| Formula | Functional | Remark | Effective work function [eV] |
|---|---|---|---|
| SbSr/HfSiO<sub>4</sub> stack | ML-DFT (r2SCAN) | a learned potential made the glass; this method failed a lab check | 3.74 |
| InSr/HfO<sub>2</sub> stack | ML-DFT (r2SCAN) | a learned potential made the glass; this method failed a lab check | 3.26 |
| Os<sub>3</sub>Y/HfO<sub>2</sub> stack | ML-DFT (r2SCAN) | a learned potential made the glass; this method failed a lab check | 3.61 |
| Re<sub>3</sub>Ga/Al<sub>2</sub>O<sub>3</sub> stack | ML-DFT (r2SCAN) | a learned potential made the glass; this method failed a lab check | 4.23 |
| NbNi/HfSiO<sub>4</sub> stack | ML-DFT (r2SCAN) | a learned potential made the glass; this method failed a lab check | 4.20 |
| crystalline Ta<sub>3</sub>HfN<sub>4</sub>/HfO<sub>2</sub> stack | ML-DFT (r2SCAN) | a learned potential made the glass; this method failed a lab check | 4.45 |
| Fe3Sr on amorphous ZrO2 | ML-DFT (r2SCAN) | a learned potential made the glass; this method failed a lab check | 3.54 |
| CoPd/ZrO<sub>2</sub> stack | ML-DFT (r2SCAN) | a learned potential made the glass; this method failed a lab check | 4.68 |
| Re<sub>3</sub>Be/ZrO<sub>2</sub> stack | ML-DFT (r2SCAN) | a learned potential made the glass; this method failed a lab check | 4.12 |
| Sr/SiO<sub>2</sub> stack | ML-DFT (r2SCAN) | a learned potential made the glass; this method failed a lab check | 2.86 |
| WSn/HfO<sub>2</sub> stack | ML-DFT (r2SCAN) | a learned potential made the glass; this method failed a lab check | 4.34 |
| Ga3Hf on amorphous HfO2 | ML-DFT (r2SCAN) | a learned potential made the glass; this method failed a lab check | 3.83 |
| SnTa/HfO<sub>2</sub> stack | ML-DFT (r2SCAN) | a learned potential made the glass; this method failed a lab check | 4.37 |
| crystalline Nb<sub>3</sub>MoN<sub>4</sub>/ZrO<sub>2</sub> stack, with 2 interfacial O atoms per nm² | ML-DFT (r2SCAN) | a learned potential made the glass; this method failed a lab check | 4.18 |
| crystalline BaAuN<sub>2</sub>/HfO<sub>2</sub> stack, with 2 interfacial O atoms per nm² | ML-DFT (r2SCAN) | a learned potential made the glass; this method failed a lab check | 4.13 |
| TcMo/ZrO<sub>2</sub> stack | ML-DFT (r2SCAN) | a learned potential made the glass; this method failed a lab check | 4.10 |